Machine-learning estimates, not calculations

formula; space group; system; method; remark; result
polar orthorhombic hafnium oxide; #29; Nb-P pair (NbHf–PHf); ML-HSE06; shallow levels aren't counted; ε(−2/−1) − E_v 4.69 eV
rutile germanium dioxide; -; Li-Mg pair (LiGe–MgGe); ML-HSE06; shallow levels aren't counted; ε(−3/−2) − E_v 1.99 eV
hexagonal gallium nitride; -; Zr-Ga pair (Zr_Ga–Gaᵢ); ML-estimated HSE06; shallow levels aren't counted; ε(0/+1) − E_v 2.83 eV
baddeleyite (zirconia); -; As-vacancy pair (AsO–VO); ML-predicted HSE06; shallow levels aren't counted; ε(−2/−1) − E_v 5.15 eV
HfZrO4; Pc; P on O's site next to a vacancy of Zr, an ordered alloy; ML-predicted HSE06; shallow levels aren't counted; ε(+3/+5) − E_v 1.64 eV
β-gallium oxide; -; Ge-Co pair (Ge_Ga–Coᵢ); estimated HSE06; shallow levels aren't counted; ε(+2/+3) − E_v 2.09 eV
wurtzite AlN; P63mc; As on N's site next to Be on Al's site; ML-predicted HSE06; shallow levels aren't counted; ε(+2/+3) − E_v 0.64 eV
sinoite (disilicon dinitride oxide); -; B-Cl pair (B_Si–Clᵢ); ML-estimated HSE06; shallow levels aren't counted; ε(−2/−1) − E_v 3.88 eV